# Estimates from a network trained on simulations for real and hypothetical materials

With ML-DFT (r2SCAN), we obtain for Pd₂Pt₂LaCa (P3̄m1) a formation energy with spin-orbit coupling of -0.9 eV/atom.
With ML-DFT (r2SCAN), we obtain for Ga₉Nb₇Ca₁₄SiN₃₁ (P4₁2₁2) a formation energy with spin-orbit coupling of -1.1 eV/atom.